CoGa (110) (Pm-3m) deposited on HfSe2 (0001) (P-3m1) by ML-r2SCAN+rVV10 (remark: this method failed a lab check) => work of separation W_sep 0.6 J/m2
V2C (010) (Pbcn) deposited on SrMg (111) (Pm-3m), coincidence cell 3 by ML-r2SCAN+rVV10 (remark: this method failed a lab check) => work of separation W_sep 2.5 J/m2
YSi (010) (Cmcm) deposited on SrO2 (001) (I4/mmm) by ML-r2SCAN+rVV10 (remark: this method failed a lab check) => work of separation W_sep 5.3 J/m2
Pd4Se (001) (P-421c) deposited on Cr3Si (110) (Pm-3n), coincidence cell 3 by ML-r2SCAN+rVV10 (remark: this method failed a lab check) => work of separation W_sep 5.2 J/m2